Properties predicted by machine learning for real and hypothetical materials (not first-principles results):

We ran ML-HSE06 with spin–orbit coupling on Zn0.5625Cd0.4375Se/In0.875Ga0.125As0.5P0.5 on Zn0.25Cd0.75Se(001) (remark: this method failed a lab check) and found that its ΔE_v (Zn0.5625Cd0.4375Se relative to In0.875Ga0.125As0.5P0.5) is -0.57 eV. We ran ML-r²SCAN on SrCu4O5 (Pmma, No. 51) and found that its ΔE_f is -1.20 eV/atom. We ran ML-r²SCAN on Ti2Ru3Ge2 (R3m, No. 160) and found that its ion-clamped dielectric constant is 29.3. When La4O4Se3 (Amm2, No. 38) is calculated with ML-r²SCAN, the static k value is 24.2.